Estimated by a model fitted to DFT

When hexagonal BN (0001) with a NiSb (101̄0) overlayer is calculated with estimated r2SCAN+rVV10 (remark: this method failed a lab check: work of separation), the interfacial work of separation is 0.32 J/m^2.
When RbErS₂ (101̄4) with a RhTe (101̄0) overlayer is calculated with estimated r2SCAN+rVV10 (remark: this method failed a lab check: work of separation), the interfacial work of separation is 0.4 J/m^2.
When Si (100) with a Cr₃C (001) overlayer is calculated with estimated r2SCAN+rVV10 (remark: this method failed a lab check: work of separation), the interfacial work of separation is 3.88 J/m^2.
We ran estimated r2SCAN+rVV10 on the interface between Cu (001) and Si₃N₄ (101̄0) (α-silicon nitride type) (remark: this method failed its lab check) and found that its interfacial work of separation is 2.25 J/m^2.
We ran estimated r2SCAN+rVV10 on CoGe (100) with a ScGe (010) overlayer and found that its interfacial work of separation is 2.67 J/m^2.
When K₃OI (100) with a Mo (111) overlayer is calculated with estimated r2SCAN+rVV10 (remark: this method failed a lab check: work of separation), the interfacial work of separation is 1.8 J/m^2.
When the interface between Pt (111) and TiSi₂ (010) (C49 type) is calculated with estimated r2SCAN+rVV10 (remark: this method has passed no lab check, and failed one on pairs that react), the interfacial work of separation is 4.88 J/m^2.
We ran estimated r2SCAN+rVV10 on SrF₂ (110) with a HoRh (111) overlayer (remark: this method failed a lab check: work of separation) and found that its interfacial work of separation is 1 J/m^2.
We ran estimated r2SCAN+rVV10 on the interface between CuPd (110) and Al-ended 211 MAX-structured Ta₂AlC (0001) (remark: this method has passed no lab check, and failed one on pairs that react) and found that its interfacial work of separation is 4.18 J/m^2.
We ran estimated r2SCAN+rVV10 on Fm-3m SnF3(100) on Pm-3m BaZrO3(100) and found that its interfacial work of separation is 1.28 J/m^2.
When Im-3m W(110) on C2/m Ti8Se3(001) is calculated with estimated r2SCAN+rVV10, the interfacial work of separation is 3.94 J/m^2.
When Pd (111) with a Cr₃C₂ (001) overlayer is calculated with estimated r2SCAN+rVV10, the interfacial work of separation is 4.48 J/m^2.
When ScNi₂ (111) with a CuAl (101̄) overlayer is calculated with estimated r2SCAN+rVV10, the interfacial work of separation is 3.71 J/m^2.
When TeO₂ (100) with a MgPdF₆ (011̄2) overlayer is calculated with estimated r2SCAN+rVV10, the interfacial work of separation is 0.36 J/m^2.
When Ba₃As₁₄ (010) with a Ti₃AlN (110) overlayer is calculated with estimated r2SCAN+rVV10 (remark: this method failed a lab check: work of separation), the interfacial work of separation is 3.16 J/m^2.
We ran estimated r2SCAN+rVV10 on CaBr₂ (110) with an YNi₂ (111) overlayer (remark: this method failed a lab check: work of separation) and found that its interfacial work of separation is 0.95 J/m^2.
We ran estimated r2SCAN+rVV10 on Sr₃V₂O₈ (011̄2) with a TiC (100) overlayer (remark: this method failed a lab check: work of separation) and found that its interfacial work of separation is 0.74 J/m^2.
When Fm-3m ZrC(100) on P-421m BaSe3(001) is calculated with estimated r2SCAN+rVV10 (remark: this method failed a lab check: work of separation), the interfacial work of separation is 1.08 J/m^2.
We ran estimated r2SCAN+rVV10 on Nb₂C (100) with a hexagonal Co (101̄1) overlayer and found that its interfacial work of separation is 3.33 J/m^2.
We ran estimated r2SCAN+rVV10 on NdN (100) with a Nb₃Se₄ (101̄0) overlayer (remark: this method failed a lab check: work of separation) and found that its interfacial work of separation is 1.18 J/m^2.
When AlNbO₄ (110) with a Ni₂Ge (001) overlayer is calculated with estimated r2SCAN+rVV10 (remark: this method failed a lab check: work of separation), the interfacial work of separation is 1.54 J/m^2.
When Ag₂O (110) with a NbRh₃ (110) overlayer is calculated with estimated r2SCAN+rVV10 (remark: this method failed a lab check: work of separation), the interfacial work of separation is 3.89 J/m^2.
When K₂MgH₄ (001) with an AgCuS (010) overlayer is calculated with estimated r2SCAN+rVV10, the interfacial work of separation is 0.27 J/m^2.
When the interface between Ga (010) and rock salt-structured TiN (001) is calculated with estimated r2SCAN+rVV10 (remark: this method has passed no lab check, and failed one on pairs that react), the interfacial work of separation is 1.24 J/m^2.